Learned estimates of DFT results for real and hypothetical materials (not first-principles results):

[ML-r2SCAN] (131) Y3Fe4Si6 surface (Cmmm): surface energy = 1.55 J/m2
[ML-r2SCAN] Ca2BN2H (Pnma), temp. 300 K: isotopically pure lattice thermal conductivity = 4.8 W/(m K)
[ML-r²SCAN+rVV10] Ca2(S2)Cl2 (C2/m): mean electron mass = 1.32 m_e
[ML-r²SCANh] Ce2Si2S7 (P-1): electronic permittivity = 5.17
[ML-r²SCAN+rVV10 with HSE06 band edges] AuIn2(111)/ML BiOBr contact (remark: this method failed a lab check): electron barrier = -0.41 eV
[ML-r²SCAN+rVV10] a-Hf0.5Zr0.33Al0.17O0.623N0.861 (remark: a learned potential made the glass): formation energy = -2.44 eV/atom
[ML-HSE06] Fe2CoNi2Ag3F21 (P2_1): predicted band gap = 1.54 eV
[ML-r²SCAN+rVV10] La2Hg(SeO3)2 (C2/m): mean electron mass = 0.91 m_e
[ML-r²SCAN+U] ZnSc2GeO6 (P-1): bulk modulus = 146 GPa
[ML-r2SCAN] a-(In2O3)0.734(SnO2)0.165(Ga2O3)0.064(Al2O3)0.037 (remark: a learned potential made the glass): static dielectric constant = 15.6
[ML-r2SCAN] Hf4MnNiP2 (Pm): shear modulus = 95 GPa
[ML-r2SCAN] NaAgIn2S4 (Imma): hole mass = 0.78 m_e
[ML-r2SCAN] (110) PbRuPO4 surface (P-1): surface energy = 0.54 J/m2
[ML-r²SCAN+rVV10 with HSE06 band edges] Pnma ThSe2(001) on top of R-3 SbI3(10-11), lattice match 2: valence offset (film less substrate) = 0.94 eV
[ML-r2SCAN] (11-1) AuVO4 surface (C2/c), from the bulk band edges: ionization energy = 7.81 eV
[ML-r²SCAN+rVV10] ZrZnBi (P-3m1), (10-10) surface: surface energy = 0.90 J/m2